{"compound": "monoclinic Ce₂ZnCo₃P₂Cl₂O₁₅", "space_group": "C2/m", "system": "T = 300 K", "method": "ML-DFT (r2SCAN)", "isotopically pure lattice thermal conductivity [W/(m K)]": 2.2}
{"compound": "rhombohedral LiPbZrVO₆", "space_group": "R3", "method": "ML-DFT (r2SCAN)", "mean lattice thermal conductivity with one isotope of each element at 300 K by the Boltzmann equation in r2SCAN [W/(m K)]": 2.0}
{"compound": "cubic gadolinium cobalt iron oxide GdCo₃Fe₄O₁₂", "space_group": "Im3̄", "system": "T = 300 K", "method": "ML-r2SCAN+U", "isotopically pure lattice thermal conductivity [W/(m K)]": 8}
{"compound": "trigonal AgTaTeO₆", "space_group": "P3̄1c", "system": "T = 300 K", "method": "ML-DFT (r2SCAN)", "isotopically pure lattice thermal conductivity [W/(m K)]": 2.2}
{"compound": "rhombohedral ordered Mg₀.₈Hg₀.₂Te", "space_group": "R3m", "method": "ML-DFT (r2SCAN)", "mean lattice thermal conductivity with one isotope of each element at 300 K by the Boltzmann equation in r2SCAN [W/(m K)]": 2.8}
{"compound": "trigonal lanthanum bismuth oxide La₇BiO₁₂", "space_group": "P3m1", "method": "ML-DFT (r2SCAN)", "mean lattice thermal conductivity with one isotope of each element at 300 K by the Boltzmann equation in r2SCAN [W/(m K)]": 2.2}
{"compound": "triclinic In(CO₃)F", "space_group": "P1̄", "system": "T = 300 K", "method": "ML-DFT (r2SCAN)", "isotopically pure lattice thermal conductivity [W/(m K)]": 4}
{"compound": "cubic rubidium cadmium arsenide RbCdAs", "space_group": "P2₁3", "method": "ML-r2SCAN+rVV10", "mean lattice thermal conductivity with one isotope of each element at 300 K by the Boltzmann equation in r2SCAN [W/(m K)]": 1.0}
{"compound": "trigonal MgZrTeO₆", "space_group": "P3̄1c", "system": "T = 300 K", "method": "ML-r2SCAN+U", "isotopically pure lattice thermal conductivity [W/(m K)]": 4}
{"compound": "H6OsC7I2O7", "space_group": "C2", "system": "at 300 K", "method": "ML-DFT (r2SCAN)", "isotopically pure lattice thermal conductivity [W/(m K)]": 1.1}
{"compound": "monoclinic rubidium magnesium indium telluride RbMgInTe₃", "space_group": "P2₁", "method": "ML-DFT (r2SCAN)", "mean lattice thermal conductivity with one isotope of each element at 300 K by the Boltzmann equation in r2SCAN [W/(m K)]": 0.5}
{"compound": "trigonal YCoTeO₆", "space_group": "P312", "system": "T = 300 K", "method": "ML-r2SCAN+U", "isotopically pure lattice thermal conductivity [W/(m K)]": 16}
{"compound": "orthorhombic K₂ZnSiO₄", "space_group": "Pca2₁", "system": "T = 300 K", "method": "ML-DFT (r2SCAN)", "isotopically pure lattice thermal conductivity [W/(m K)]": 1.2}
{"compound": "triclinic cesium zinc palladium sulfide Cs₂ZnPdS₄", "space_group": "P1", "system": "T = 300 K", "method": "ML-DFT (r2SCAN)", "isotopically pure lattice thermal conductivity [W/(m K)]": 0.8}
{"compound": "orthorhombic potassium bismuth palladium selenide K₆BiPdSe₇", "space_group": "Fdd2", "system": "temperature: 300", "method": "ML-r2SCAN+rVV10", "mean lattice thermal conductivity with one isotope of each element at 300 K by the Boltzmann equation in r2SCAN [W/(m K)]": 0.4}
{"compound": "tetragonal KY₃Br₄Cl₆", "space_group": "P4/nmm", "system": "T = 300 K", "method": "ML-DFT (r2SCAN)", "isotopically pure lattice thermal conductivity [W/(m K)]": 0.6}